AgInTeSe (Cc, No. 9); ML-r2SCAN and r2SCAN+rVV10; static k value 11.9
Al4SnO8 (C2/m, No. 12); ML-r2SCAN; static k value 8.1
MgZnHgS3 (P2_12_12_1, No. 19); ML-HSEsol; static k value 10.0
Cr5MoP2O18 (P1, No. 1); ML-r2SCAN+U, with PBEsol+U's ε∞; static k value 11.0
Ba6Sr4Zr5O20 (Pbam, No. 55); ML-r2SCAN; static k value 33.3
Mg5Be10ZnS16 (Im-3m); ML-r2SCAN and r2SCAN+rVV10; static k value 9.3
NaLiCN2 (P4/nmm, No. 129); ML-r2SCANh; static k value 6.8
Na5YS4 (P21/m); ML-r2SCAN; static k value 9.7
V3Sb(PO4)6 (P1, No. 1); ML-r2SCAN+D4; static k value 11.0
SrSbTaO6 (Cmce, No. 64); ML-r2SCAN; static k value 14.2
CaFe2O6 (C2, No. 5); ML-r2SCAN, with HSE06's ε∞; static k value 15.6
Rb2(OH)Br (Fmm2, No. 42); ML-r2SCAN; static k value 6.01